# A fitted model's guesses (not first-principles results)

According to ML-r²SCAN, Ga2YClF6 (C2/m) has a F_vib including zero-point energy at 600 K of -118 meV per atom.

According to ML-r2SCAN+U, NiSnGe2O7 (P1) has an estimated electronic band gap Eg with SOC included of 2.49 eV.

At the ML-r2SCAN+rVV10 with HSE06 band edges level, a TiTc(110) (Pm-3m)/CuScO2(10-10) (P63/mmc) stack (remark: this method failed a lab check) shows a p-type SBH of 2.01 eV.

At the ML-r²SCAN level, Np2Zn2Fe3B3P (P4mm) shows a mean sound velocity vm of 3.27 km/s.

According to ML-r2SCAN+rVV10, K4Al2Zn3Sb7 (P42/nmc) has an interband imaginary permittivity ε″ at 3 eV of 11.7.

According to ML-r2SCAN+rVV10, amorphous 70.1GeO2-29.9Al2O3 (mol%) (remark: a learned potential made the glass) has an average coordination number of the cations of 4.46.

At the ML-r²SCAN level, CaMg3Zn (P21/m) shows a longitudinal sound velocity vL of 4.92 km/s.

At the ML-r2SCAN with HSE06 band edges level, N_S in ordered AgSn0.5Ge0.5S2 (Pmn21) (under the most favorable growth conditions for the defect) (remark: further charges may be stable) shows a formation energy E_f of the defect with charge +1 for a Fermi level at the top of the valence band of 3.18 eV.